Calculated results with some random noise added

## monoclinic HfO2 (P21/c), Sc on Hf's site next to Sc on Hf's site
approximate HSE results
pair binding energy ((Sc_Hf–Sc_Hf)⁰ from Sc_Hf⁰ + Sc_Hf⁰, energy released on pairing): 1.14 eV